Calculated results with some random noise added

[approximate hybrid DFT (HSE06)] HfO2 (Pca2_1), Al substituting for Hf paired with La substituting for Hf (Al_Hf–La_Hf) (remark: the host may rearrange around Al_Hf–La_Hf(0)): E_bind (positive if bound) for Al_Hf× + La_Hf× → (Al_Hf-La_Hf)× = 1.08 eV